Estimates for ideal, clean interfaces

Q: What does estimated r2SCAN+rVV10 give for α-W (100) covered by rhombohedral Ti8C5 (01-12)?
A: The work of interfacial separation is 6.39 J/m^2.

Q: What does estimated r2SCAN+rVV10 give for Fm-3m Co2FeAl(110) on Pm-3m YPt3(110)?
A: The work of interfacial separation is 4.57 J/m^2.